Estimates for ideal, clean interfaces

a film of MgAl2O4 (100) on NiO (100) was studied in estimated r2SCAN+rVV10, where its work of separation W_sep equals 1.3 J m-2. Within estimated r2SCAN+rVV10, P-6m2 TaN(11-20) on R-3m CuInO2(01-12) (remark: this method failed a lab check: work of separation) is found to have a work of separation W_sep of 2.1 J m-2. a film of Mo2B (101) on RbAgO (110) was studied in estimated r2SCAN+rVV10 (remark: this method failed a lab check: work of separation), where its work of separation W_sep equals 2 J m-2. Within estimated r2SCAN+rVV10, a film of BaSnF6 (10-10) on tetragonal HfO2 (001) is found to have a work of separation W_sep of 1.18 J m-2. I4/mcm CuAl2(211) on Fm-3m Pd(111) was studied in estimated r2SCAN+rVV10, where its work of separation W_sep equals 4.45 J m-2. a film of NaYS2 (0001) on GaAs (110) was studied in estimated r2SCAN+rVV10, where its work of separation W_sep equals 0.32 J m-2. Within estimated r2SCAN+rVV10, Pnma Nb2C(100) on P-3m1 HfTe2(0001) is found to have a work of separation W_sep of 1.64 J m-2. Within estimated r2SCAN+rVV10, a film of MoN (10-11) on Fe (100) is found to have a work of separation W_sep of 3.81 J m-2. Within estimated r2SCAN+rVV10, Pmmn RuB2(100) on P63/mmc Co(10-11) is found to have a work of separation W_sep of 3.98 J m-2. a film of Al (111) on InBi (001) was studied in estimated r2SCAN+rVV10, where its work of separation W_sep equals 0.7 J m-2. Within estimated r2SCAN+rVV10, a film of Cu3Sn (001) on ZrGe (010) is found to have a work of separation W_sep of 2.02 J m-2. a film of Ti (10-11) on YIr2 (100) was studied in estimated r2SCAN+rVV10, where its work of separation W_sep equals 4.92 J m-2. Cr (110) on an O-terminated delafossite-structured PtCoO2 (0001) substrate was studied in estimated r2SCAN+rVV10 (remark: this method has passed no lab check, and failed one on pairs that react), where its work of separation W_sep equals 4.62 J m-2. Within estimated r2SCAN+rVV10, a film of MnAl (001) on AgScSe2 (10-10) (remark: this method failed a lab check: work of separation) is found to have a work of separation W_sep of 1.77 J m-2. Within estimated r2SCAN+rVV10, a film of Cr (111) on Sm (0001) is found to have a work of separation W_sep of 2.62 J m-2. Within estimated r2SCAN+rVV10, a film of ZrIr3 (111) on monoclinic MoO2 (100) is found to have a work of separation W_sep of 2.62 J m-2. a film of Ta5B6 (111) on NbSe2 (0001) was studied in estimated r2SCAN+rVV10, where its work of separation W_sep equals 1.65 J m-2. Within estimated r2SCAN+rVV10, Cu(001) on B2O3(01−11) (trigonal boria structure) (remark: this method failed a lab check: a work of adhesion's change between two substrates) is found to have a work of separation W_sep of 0.36 J m-2. Within estimated r2SCAN+rVV10, a film of YGe (010) on AgBr (110) (remark: this method failed a lab check: work of separation) is found to have a work of separation W_sep of 1.43 J m-2. Within estimated r2SCAN+rVV10, a film of MnPd (001) on Ta4AlC3 (0001) is found to have a work of separation W_sep of 4.59 J m-2. Within estimated r2SCAN+rVV10, a film of NbIr (101) on KNdS2 (10-14) (remark: this method failed a lab check: work of separation) is found to have a work of separation W_sep of 1.33 J m-2. a film of In4Sn3O12 (001) on AgBr (100) was studied in estimated r2SCAN+rVV10, where its work of separation W_sep equals 0.73 J m-2. a film of YB2 (10-10) on LaGa2 (0001) was studied in estimated r2SCAN+rVV10, where its work of separation W_sep equals 3.88 J m-2. Within estimated r2SCAN+rVV10, a film of HgF2 (100) on RuAs2 (101) is found to have a work of separation W_sep of 2.1 J m-2. a film of TaN (10-11) [P-6m2] on InN (11-20) was studied in estimated r2SCAN+rVV10 (remark: this method failed a lab check: work of separation), where its work of separation W_sep equals 3.71 J m-2. Within estimated r2SCAN+rVV10, a film of Na (111) on Ni3Sn4 (100) is found to have a work of separation W_sep of 1.43 J m-2. Within estimated r2SCAN+rVV10, a film of SrSnO3 (010) on Cs2TeBr6 (100) is found to have a work of separation W_sep of 0.28 J m-2. a film of Ni2Si (100) on NbSb2 (001) was studied in estimated r2SCAN+rVV10, where its work of separation W_sep equals 3.37 J m-2. Within estimated r2SCAN+rVV10, a film of MgSb2O6 (001) on GaF3 (10-14) is found to have a work of separation W_sep of 1.81 J m-2. a film of CuAl (10-1) on LaSF (001) was studied in estimated r2SCAN+rVV10 (remark: this method failed a lab check: work of separation), where its work of separation W_sep equals 1.04 J m-2. Within estimated r2SCAN+rVV10, Fm-3m NbC(100) on C2/c BiVO4(010) (remark: this method failed a lab check: work of separation) is found to have a work of separation W_sep of 1.25 J m-2. Within estimated r2SCAN+rVV10, a film of La2O2S (0001) on Sr2Si (100) is found to have a work of separation W_sep of 0.59 J m-2.